Estimates for ideal, clean interfaces

Within ML-r2SCAN+rVV10, hexagonal AuSn(10-11) on top of cubic TiPtSn(100) (remark: this method failed a lab check: work of separation) is found to have a work of separation of 2.05 J/m^2. tetragonal Ta2Si(211) on top of cubic TaC(100) was studied in ML-r2SCAN+rVV10, where its work of separation equals 2.94 J/m^2. L12 Ni3Si(100) on top of cubic Rb2SnCl6(110) was studied in ML-r2SCAN+rVV10 (remark: this method failed a lab check: work of separation), where its work of separation equals 1.18 J/m^2. hexagonal Sr(0001) on top of cubic YIr2(100) was studied in ML-r2SCAN+rVV10, where its work of separation equals 2.45 J/m^2.